| Crystal | Space group | Method | Shear modulus [GPa] |
|---|---|---|---|
| Mg4SnGe | P4/mmm | ML-r2SCAN meta-GGA | 41.7 |
| CaYNd2S4 | P6_3/mmc | ML-r2SCAN meta-GGA | 47.1 |